Surrogate-model predictions

Within ML-r2SCAN+rVV10, orthorhombic Y3TaO7 (010) on a tetragonal BiOF (001) substrate is found to have an ideal work of separation of 0.96 J/m^2.
CsCl-type TiRe (111) on a hexagonal Tb (10-11) substrate was studied in ML-r2SCAN+rVV10, where its ideal work of separation equals 3.83 J/m^2.
cementite-type Cr3C (011) on a hexagonal NiSb (10-10) substrate was studied in ML-r2SCAN+rVV10, where its ideal work of separation equals 3.05 J/m^2.
Within ML-r2SCAN+rVV10, tetragonal V3B2 (100) on a rhombohedral Ni3S2 (10-11) substrate is found to have an ideal work of separation of 3.9 J/m^2.
CrSi2-type TaGe2 (10-10) on a cubic LaSb (100) substrate was studied in ML-r2SCAN+rVV10, where its ideal work of separation equals 1.62 J/m^2.
Within ML-r2SCAN+rVV10, F-43m LiZnP(110) on Fm-3m NaBr(100) is found to have an ideal work of separation of 0.28 J/m^2.
Within ML-r2SCAN+rVV10, Im-3m Ta(111) on Pbcn W2C(010) is found to have an ideal work of separation of 6.08 J/m^2.
Within ML-r2SCAN+rVV10, hexagonal Nb2AlC (10-10) on a hexagonal Zr (10-10) substrate is found to have an ideal work of separation of 3.1 J/m^2.
Within ML-r2SCAN+rVV10, tetragonal GeO2 (100) on a rhombohedral MoS2 (0001) substrate is found to have an ideal work of separation of 0.32 J/m^2.
B1 ThSe (100) on a tetragonal Co2B (110) substrate was studied in ML-r2SCAN+rVV10, where its ideal work of separation equals 3.17 J/m^2.
Cu3Au (111) deposited on LiTaO3 (11−20) was studied in ML-r2SCAN+rVV10 (remark: this method failed a lab check: a work of adhesion's change between two substrates), where its ideal work of separation equals 0.93 J/m^2.
Within ML-r2SCAN+rVV10, CrSi2-type NbGe2 (0001) on a cubic PdCu3 (111) substrate is found to have an ideal work of separation of 3.34 J/m^2.
hexagonal Nb2AlC (10-10) on a Mn5Si3-type Ti5Si3 (10-11) substrate was studied in ML-r2SCAN+rVV10, where its ideal work of separation equals 3.13 J/m^2.
Within ML-r2SCAN+rVV10, Fd-3m TiW(110) [bcc (110)] on Ccce AuSn4(010) is found to have an ideal work of separation of 2.89 J/m^2.
rhombohedral Bi2Te3 (0001) on a monoclinic CaGa4O7 (20-1) substrate was studied in ML-r2SCAN+rVV10, where its ideal work of separation equals 0.32 J/m^2.
Within ML-r2SCAN+rVV10, cubic ScB12 (111) on a rosiaite-type PbSb2O6 (11-20) substrate (remark: this method failed a lab check: work of separation) is found to have an ideal work of separation of 3.36 J/m^2.